At the ML-DFT (r2SCAN) level, RaTiO3 in Pm-3m, no. 221 shows an electronic dielectric constant of 6.2.
According to ML-r2SCAN+rVV10, MnVTe4 in P2/m, no. 10 has an E_form of -0.4 eV per atom.
According to ML-r2SCAN and r2SCAN+rVV10, AcBr3 (actinium tribromide) in P63/m, no. 176 has an ε_s of 8.
According to ML-r2SCAN+rVV10, Mg4AsTe2Na in P2/m, no. 10 has a plasma energy ħω_p of 2.4 eV.